Machine-learning estimates, not calculations

hexagonal MoS2(0001) with an InP(100) overlayer was studied in surrogate r2SCAN+rVV10, where its separation work equals 0.3 J m⁻². IrSi(101) with a LaCu2(10-11) overlayer was studied in surrogate r2SCAN+rVV10, where its separation work equals 2.8 J m⁻². Within surrogate r2SCAN+rVV10, MoN(11-20) with a ZrIr3(111) overlayer is found to have a separation work of 4.4 J m⁻². Within surrogate r2SCAN+rVV10, ThN(100) with a Pm(0001) overlayer is found to have a separation work of 2 J m⁻². I4/mmm ZrAl3(101) on I-42d CuGaSe2(101) was studied in surrogate r2SCAN+rVV10 (remark: this method failed a lab check: work of separation), where its separation work equals 1.7 J m⁻². Within surrogate r2SCAN+rVV10, TiW(111) [bcc (111)] with a RhSi(111) overlayer is found to have a separation work of 5.1 J m⁻².